Machine-learning estimates, not calculations

When Fm-3m TiC(100) on Pm-3m CsPbBr3(100) is calculated with ML-r2SCAN+rVV10 (remark: this method failed a lab check: work of separation), the work of separation W_sep is 0.59 J/m².

When the NiSb(10-11)/GaAs(100) interface is calculated with ML-r2SCAN+rVV10 (remark: this method failed a lab check: work of separation), the work of separation W_sep is 1.74 J/m².

We ran ML-r2SCAN+rVV10 on the rhombohedral LaAlO3(11-20)/BiFeO3(11-20) interface and found that its work of separation W_sep is 3.7 J/m².

We ran ML-r2SCAN+rVV10 on the V3Sn(100)/HoS(100) interface and found that its work of separation W_sep is 1.93 J/m².

When a film of TiAl(101) on C54-type TiSi2(010) is calculated with ML-r2SCAN+rVV10 (remark: this method has passed no lab check, and failed one on pairs that react), the work of separation W_sep is 3.34 J/m².

We ran ML-r2SCAN+rVV10 on Fm-3m Th(111) on C2/c ZnSiO3(110) (remark: this method failed a lab check: work of separation) and found that its work of separation W_sep is 2.28 J/m².

We ran ML-r2SCAN+rVV10 on the TaN(10-11) (P-6m2)/YPtSb(110) interface (remark: this method failed a lab check: work of separation) and found that its work of separation W_sep is 3.05 J/m².

We ran ML-r2SCAN+rVV10 on the Ac(100)/BaSrTi2O6(110) [perovskite (100)] interface (remark: this method failed a lab check: work of separation) and found that its work of separation W_sep is 2.85 J/m².

When the ZrSiSe(001)/Ni2Si(001) interface is calculated with ML-r2SCAN+rVV10, the work of separation W_sep is 1.19 J/m².

We ran ML-r2SCAN+rVV10 on Fm-3m HfC(100) on Im-3m Ra(110) and found that its work of separation W_sep is 1.14 J/m².

We ran ML-r2SCAN+rVV10 on a film of Fe(110) on TaN-terminated Ta2N(11−21) (remark: this method has passed no lab check, and failed one on pairs that react) and found that its work of separation W_sep is 4.19 J/m².

We ran ML-r2SCAN+rVV10 on P63/mmc Tc(10-10) on Fm-3m Al(110) and found that its work of separation W_sep is 3.72 J/m².